Estimated by a model fitted to DFT

monoclinic HfO2, 1NN complex of the Co interstitial with substitutional Y on the Hf site
functional: surrogate HSE06
remark: shallow levels aren't counted
+1/0 charge-state transition energy above the VBM: 3.03 eV

3C-SiC, single Zn atom replacing Si as a nearest neighbour of one N atom in an interstitial position
functional: ML-HSE06
remark: shallow levels aren't counted
transition level above valence band (0/-1): 1.36 eV